# Estimates from a network trained on simulations for real and hypothetical materials (not first-principles results)

* amorphous Sb0.27Se0.48S0.25: an ML model of a learned potential density 4.53 g/cm^3